The accepted ML-estimated workfunction of Mn6Nb is 5.2 electronvolts.